# Neural-network predictions for possibly hypothetical materials (not calculations)

With ML-r²SCAN+rVV10 with HSE06 band edges, we obtain for C2/c yttrium orthosilicate (10-1) on Fm-3m lead sulfide (100), lattice match 2 a hole barrier from Y2SiO5 into PbS of -3.35 eV.